monoclinic Y<sub>4</sub>P<sub>4</sub>PdRu<sub>3</sub> [C2/m, #12] was studied in ML-DFT (r2SCAN), where its interband ε<sub>2</sub> at 1.5 eV equals 18.7. Within ML-hybrid DFT (HSE06), interstitial Y in Y2Ag2US6 [C2/m] (remark: further charges may be stable) is found to have a (+1/0) level's depth below the conduction band minimum of 0.41 eV. Within ML-DFT (r2SCAN), orthorhombic Mg(BH<sub>4</sub>)<sub>2</sub> (magnesium tetrahydridoborate) [Fddd, #70] is found to have a hole DOS mass m<sub>dh</sub> of 4.0 m0. Within ML-r2SCAN+rVV10 shifted to the HSE06 gap, orthorhombic BaSbCuTeS<sub>2</sub> [Cmcm, #63] is found to have a long-wavelength refractive-index anisotropy of 0.49. Within ML-DFT (r2SCAN), Mn5Si [P21/m] is found to have an average volume per atom of 13.0 Å³/atom. Within ML-DFT (r2SCAN), triclinic TiRb<sub>4</sub>O<sub>4</sub> [P-1, #2] (at 300 K) is found to have a heat-carrier mean free path (median) of 8.6 nm. tetragonal Hf<sub>3</sub>ScBa<sub>8</sub>Sb<sub>4</sub>O<sub>24</sub> [P4/mmm, #123] was studied in ML-DFT (r2SCAN), where its E equals 239 GPa. A neutral vacancy on the manganese sublattice in MnY4OS6 [P63mc, No. 186] (Mn-rich conditions) was studied in ML-DFT (r2SCAN), where its total magnetic moment change ΔM equals 4.04 μB.